Compound, Theory, Remark, E_form [eV per atom]
a-Si53N40H7 (mass density 2.608 g cm⁻³), ML-r2SCAN+rVV10, a learned potential made the glass, -0.63
a-Si70Fe21H4O5 (mass density 2.135 g cm⁻³), ML-r2SCAN+rVV10, a learned potential made the glass, -0.03
a-Sb17Si38S45, ML-r2SCAN+rVV10, a learned potential made the glass, -0.32
amorphous B71H13Si16 at 2.270 g/cm³, ML-r2SCAN+rVV10, a learned potential made the glass, 0.22